Surrogate-model predictions

ML-predicted r2SCAN+rVV10 predicts that Rh(111)/rock salt-type TaN(001) (remark: this method has passed no lab check, and failed one on pairs that react) has a work of separation of 4.59 J/m².